Estimates from a network trained on simulations for possibly hypothetical materials (not simulated directly).

We ran ML-r2SCAN+U on AuCrSe2 (space group R3m) (remark: without LO-TO splitting) and found that its highest-frequency Γ mode without LO–TO splitting is 296 cm-1.